ML-r2SCAN meta-GGA gives I6O20RuZn3 in Fmm2, orthorhombic an average LTC at 300 K excluding isotope scattering, from r2SCAN Boltzmann transport calculations of 1.5 W m-1 K-1. ML-r2SCAN meta-GGA predicts that Cu4Ge4Ni3(010) surface in Immm, orthorhombic has a vacuum work function of 4.8 eV. ML-r2SCAN meta-GGA predicts that CaCo6Ge4 in P-6m2, hexagonal has a plasma energy ħω_p of 1.9 eV. ML-r2SCAN+rVV10 gives AlAsTi3(010) surface in Cmcm, orthorhombic a vacuum work function of 4.3 eV. ML-HSE06 hybrid DFT gives Bi2Se2Te in Pnma, orthorhombic a predicted band gap of 1.2 eV. ML-PBEsol+U gives Cd2O4Ti in P4322, tetragonal an optical permittivity ε_opt of 5.4. ML-r2SCAN+U+rVV10 predicts that TiCrF8 in C2221 (at 300 K) has a monoisotopic lattice thermal conductivity of 2.3 W m-1 K-1. ML-DD-RSH-CAM predicts that Ge_As in As2Zn in Pna21, orthorhombic (remark: further charges may be stable) has an ε(0/-1) − Ev of 0.4 eV. ML-r2SCAN+rVV10 gives the hexagonal YGa2(10-11)/tetragonal AlInP2(100) [zincblende (110)] interface (remark: this method failed a lab check) an ideal work of separation of 1.5 J/m2. ML-r2SCAN meta-GGA predicts that zirconium dissolved at low concentration in Sn in I41/amd, tetragonal has a dissolution energy from the elemental solute of 0.2 eV. ML-r2SCAN+rVV10 gives melt-quenched amorphous germanium-phosphorus-tellurium-sulfur (8 at.% Ge, 24 at.% P, 33 at.% Te and 35 at.% S) (remark: a learned potential made the glass) a volumetric mass density of 3.8 g/cm³. an ML model of the study of a defect (r2SCAN+rVV10, against HSE06's band edges) gives interstitial H in Cu2GeI4 in P-3m1 (remark: further charges may be stable) a defect formation energy at mid-gap under the most favorable growth conditions of 1.3 eV. ML-r2SCAN meta-GGA gives Hf15O32Pb(211) surface in Im-3m, cubic (from the bulk band edges) an IP of 6.8 eV. ML-r2SCAN meta-GGA gives Ag2Te3Zr in C2/m, monoclinic a predicted band gap of 0.5 eV. ML-r2SCAN meta-GGA predicts that Nd(HCO2)3 in R3m has an optical permittivity ε_opt of 2.9. ML-HSE06 + spin-orbit coupling predicts that the Mg0.8125Cd0.1875S/In0.1875Al0.625Ga0.1875P interface, coherently strained to (110)-oriented Si (remark: this method failed a lab check) has a conduction-band offset (In0.1875Al0.625Ga0.1875P minus Cd0.1875Mg0.8125S) of -0.1 eV.